Surrogate-model predictions

At the ML-predicted r²SCAN+rVV10 level, Fm-3m BaF2(111) on Pmn21 Ag3AsS4(010) shows a work of separation of 0.31 J/m².
At the ML-predicted r²SCAN+rVV10 level, Cmcm VB(010) on P4/mbm YB4(100) shows a work of separation of 2.94 J/m².
At the ML-predicted r²SCAN+rVV10 level, orthorhombic VB(010) on body-centered tetragonal In(101) shows a work of separation of 3.14 J/m².
According to ML-predicted r²SCAN+rVV10, orthorhombic BaPbO3(110) on rhombohedral LiRhO2(0001) has a work of separation of 1.07 J/m².
According to ML-predicted r²SCAN+rVV10, orthorhombic BaSiN2(010) on cubic LiBr(110) has a work of separation of 0.37 J/m².
At the ML-predicted r²SCAN+rVV10 level, the Ba(110)/Li2SiO3(100) (lithium metasilicate structure) interface (remark: this method failed a lab check: a work of adhesion's change between two substrates) shows a work of separation of 0.36 J/m².
According to ML-predicted r²SCAN+rVV10, I4/mcm Co2B(101) on F-43m AlP(110) (remark: this method failed a lab check: work of separation) has a work of separation of 2.4 J/m².
At the ML-predicted r²SCAN+rVV10 level, cubic GaP(111)A on zinc-blende BeTe(111)B shows a work of separation of 2.15 J/m².
According to ML-predicted r²SCAN+rVV10, tetragonal Ta2Se(001) on cubic Cu3VS4(100) (remark: this method failed a lab check: work of separation) has a work of separation of 0.64 J/m².
According to ML-predicted r²SCAN+rVV10, the Fe(110)/TeO2(101) (paratellurite structure) interface (remark: this method failed a lab check: a work of adhesion's change between two substrates) has a work of separation of 1.8 J/m².
At the ML-predicted r²SCAN+rVV10 level, rock-salt HoS(100) on cubic GaSb(100) (remark: this method failed a lab check: work of separation) shows a work of separation of 1.07 J/m².
At the ML-predicted r²SCAN+rVV10 level, P63/mmc Hf(10-11) on I4/mmm MoSi2(001) shows a work of separation of 4.21 J/m².
At the ML-predicted r²SCAN+rVV10 level, cubic Cu3TaSe4(100) on cubic AgBr(100) shows a work of separation of 0.74 J/m².
At the ML-predicted r²SCAN+rVV10 level, P4/mmm BaNb7O9(001) on Pm-3m VTc(100) shows a work of separation of 4.08 J/m².
At the ML-predicted r²SCAN+rVV10 level, tetragonal Ta2B(001) on Heusler Co2FeSi(100) shows a work of separation of 5.48 J/m².
According to ML-predicted r²SCAN+rVV10, fluorite-type NiSi2(110) on cubic InAs(110) (remark: this method failed a lab check: work of separation) has a work of separation of 0.95 J/m².
At the ML-predicted r²SCAN+rVV10 level, A15 Nb3Au(111) on trigonal HfSe2(0001) (remark: this method failed a lab check: work of separation) shows a work of separation of 1.65 J/m².
According to ML-predicted r²SCAN+rVV10, tetragonal W2B(211) on tetragonal LaCuOS(001) (remark: this method failed a lab check: work of separation) has a work of separation of 2.68 J/m².
According to ML-predicted r²SCAN+rVV10, P-3m1 MgCl2(0001) on Cmcm CaSO4(001) has a work of separation of 0.22 J/m².
At the ML-predicted r²SCAN+rVV10 level, Fm-3m Pt(111) on C2/m Pt3Si(110) shows a work of separation of 3.72 J/m².
According to ML-predicted r²SCAN+rVV10, rhombohedral MgAl2Se4(0001) on hexagonal AcCl3(10-10) has a work of separation of 0.13 J/m².
At the ML-predicted r²SCAN+rVV10 level, the Ba(110)/TiO2(101) (rutile structure) interface (remark: this method failed a lab check: a work of adhesion's change between two substrates) shows a work of separation of 1.66 J/m².
At the ML-predicted r²SCAN+rVV10 level, hexagonal Mg(0001) on tetragonal Ga2Te5(101) (remark: this method failed a lab check: work of separation) shows a work of separation of 0.93 J/m².
According to ML-predicted r²SCAN+rVV10, tetragonal Nb5Se4(100) on cubic FeNi3(110) has a work of separation of 2.48 J/m².